These calculated values have been blurred a little, so none is exact.

Property: (2-/0) thermodynamic transition level above the valence band edge; system: the fluorine–phosphorus complex (F_O–P_Si) in α-quartz silicon dioxide; approximate DFT-HSE06 value: 7.5 eV.
According to approximate DFT-r2SCAN, the E(solute at interface) − E(solute in bulk In0.5Ga0.5As) for the In0.5Ga0.5As/InP(001) heterojunction with an interfacial F interstitial (0.72·10¹⁴ at./cm²) equals -0.22 eV.
In the approximate DFT-r2SCAN description of a solid solution of ruthenium in aluminum at a temperature of 750 K, the GB segregation free energy is -0.5 eV.
Our approximate r2SCAN with HSE06 band edges estimate of the φBp for a Hf2Pd contact to Si (111) (remark: this method failed its lab check) is about 0.89 eV.
Next is the junction between CdS and ZnxCd1−xSe (x = 0.375), (001) orientation, at the in-plane lattice constant of InP, where approximate HSE06+SOC puts the VBO (CdS relative to Zn0.375Cd0.625Se) at about -0.54 eV.
Based on approximate DFT-r2SCAN, the diffusion activation energy Q for vacancy-assisted diffusion of substitutional silicon on aluminum sites in fcc aluminium (Fm-3m, #225) is estimated at 1.6 eV.
